Output of a DFT surrogate for real and hypothetical materials (not first-principles results):

W2Mn3Ge in P6_3/mmc, #194 by ML-DFT (r2SCAN) -> bare Drude plasma energy 2.16 eV
Y32V40ZnPd7 in C2, #5 by ML-DFT (r2SCAN) -> bare Drude plasma energy 1.36 eV
ZrNiAlPd in Pmmm, #47 by ML-DFT (r2SCAN) -> bare Drude plasma energy 4.83 eV
IrPdPtSn in Pmmm, #47 by ML-DFT (r2SCAN) -> bare Drude plasma energy 3.99 eV
Sc3ZrP4 in Cmmm, #65 by ML-DFT (r2SCAN) -> bare Drude plasma energy 4.26 eV
Ho2In7 in R-3m, #166 by ML-DFT (r2SCAN) -> bare Drude plasma energy 4.52 eV
TaVSb in Pnma, #62 by ML-DFT (r2SCAN) -> bare Drude plasma energy 2.74 eV
SrLaZn12Ag5 in P-3m1, #164 by ML-DFT (r2SCAN) -> bare Drude plasma energy 4.55 eV